Estimates from a network trained on simulations for known or invented materials (not calculations):

## AcGe6Se8 (R-3)
ML-r²SCAN results
ΔHf: -0.5 eV per atom